Estimates for ideal, clean interfaces

Calculations on Pnnm Pd2B(010) on Pm-3m CsPbF3(100) with estimated r2SCAN+rVV10 (remark: this method failed a lab check: work of separation) yield an interfacial work of separation of 0.83 J/m^2.